ML-hybrid DFT (HSE06) gives the P_S defect in BaS3 (P-421m, #113) (remark: further charges may be stable) an E(0/-1) - E_VBM of 1.11 eV.
an ML model of the study of adsorption in HSE06 (starting from r²SCAN's structures) gives a (1 1 0) slab of MgCr4Al8 (I4/mmm, #139) an E_ads(Cl) from HSE06 of -1.64 eV.
ML-DFT (r2SCAN) predicts that AgPt2Sn (P63/mmc, #194) has a room-temperature resistivity of 8.3 μΩ-cm.
ML-r²SCAN+rVV10 predicts that C8H18O4Se4 (C2/c, #15) has a valence-band hole effective mass of 4.1 m₀.
ML-DFT (r2SCAN) gives a (1 1 -2) slab of CuMgB9 (C2/m, #12) a valence band maximum below the vacuum level of 4.51 eV.
ML-hybrid DFT (HSE06) predicts that interstitial Ge in MgGeN2 (Pna21) (remark: further charges may be stable) has an E(+1/0) - E_VBM of 3.02 eV.
ML-r²SCAN with hybrid band edges gives a-HfO2 on top of 4H-SiC (remark: a learned potential made the glass; this method failed a lab check) a conduction-band offset ΔEc (HfO2 relative to 4H-SiC) of 0.88 eV.
ML-DFT (r2SCAN) predicts that the interface between ScPd and In2AsP(110) has an areal energy density of the interface of -0.27 J/m².
ML-DFT (r2SCAN) predicts that YCuP4C2N2 (Pm, #6) has a valence-band hole effective mass of 0.64 m₀.
ML-r²SCAN with HSE06 band edges gives the interface between WIr and AlP(001) (remark: this method failed a lab check) an n-type SBH of 0.73 eV.
ML-r²SCAN+rVV10 gives a ScSi(001)/SrAs(10-10) junction (remark: this method failed a lab check) a work of separation W_sep of 1.38 J/m².
ML-r²SCAN+rVV10 gives a Nb(110)/La2SiO5(010) junction (remark: this method failed a lab check) a work of separation W_sep of 1.31 J/m².
ML-r²SCAN+rVV10 predicts that MgInO(PO4) (Pnnm) has a valence-band hole effective mass of 2.96 m₀.
ML-DFT (r2SCAN) gives Sc2Al12Si9Pd2O43 (P-1, #2) an E_form of -2.96 eV per atom.
ML-DFT-PBEsol predicts that CoNi4Be8 (C2/m, #12) has a room-temperature resistivity of 9.0 μΩ-cm.
ML-HSE06 + SOC predicts that the InAsP (P fraction 0.375)/InAlAs (In fraction 0.3125) heterojunction, coherently strained to (001)-oriented InP (remark: this method failed a lab check) has a CBO (In0.3125Al0.6875As − InAs0.625P0.375) of 0.79 eV.
ML-r²SCAN+rVV10 predicts that amorphous Hf64Se20Ti16 oxide (remark: a learned potential made the glass) has a modulus of elasticity in tension of 115 GPa.
ML-r²SCAN+rVV10 predicts that amorphous Sb oxynitride with 19% N (remark: a learned potential made the glass) has a formation energy per atom of -1.31 eV per atom.
an ML model of a learned potential predicts that amorphous arsenic-selenium (15 at.% As and 85 at.% Se) has a ρ_mass of 4.13 g/cm3.
ML-r²SCAN+U+rVV10 predicts that Mg(AsF3)2(AsF6)2 (Imm2, #44) has a G-modulus of 10.3 GPa.
ML-r²SCAN+rVV10 gives a (0 0 1) slab of Sc2Sb (I4/mmm, #139) a workfunction of 2.95 eV.
ML-r²SCAN, quasi-harmonic to first order gives AgNbMn3Cr (P213, #198) a direction-averaged linear expansion coefficient αL(300 K) computed with the r2SCAN functional of 14.1 10⁻⁶/K.
ML-DFT (r2SCAN) gives a neutral N vacancy in Mo3NH2 (P-6m2) (N-rich) a defect formation energy of 1.78 eV.
ML-DFT (r2SCAN) gives a stack with a mixed oxide of phosphorus (75%) and neodymium (25%) between amorphous SiO2 and amorphous HfO2 (remark: a learned potential made the glass; this method failed a lab check; the HfO2 is largely crystalline) a Vth shift of -0.495 V.
ML-RPBE gives a (0 0 1) slab of HoRu2Si2 (I4/mmm, #139) an adsorption energy of atomic oxygen at the GGA-RPBE level of -1.15 eV.
ML-hybrid DFT (HSE06) gives Sc3KSnS7 (P63, #173) an optical dielectric constant of 5.48.
ML-r²SCAN+U predicts that LuTcF7 (P21/m, #11) has an estimated VBM–CBM gap of 2.52 eV.
ML-hybrid DFT (HSE06) predicts that Cs3SrLi4In2Br11 (P21, #4) has an optical dielectric constant of 3.17.
ML-DFT (r2SCAN) predicts that Li2NiSnTe4 (Pc, #7) (300 K) has a κL (isotopically pure) of 2.43 W m⁻¹ K⁻¹.
ML-DFT (r2SCAN) gives Na2MgGeSe4 (Pmn21, #31) a valence-band hole effective mass of 1.48 m₀.
ML-r²SCAN and r²SCAN+rVV10 gives Na2LuBiTe4 (Imma, #74) a static dielectric constant of 27.4.
ML-DFT (r2SCAN) gives KYO2 (R-3m) a static dielectric constant of 13.2.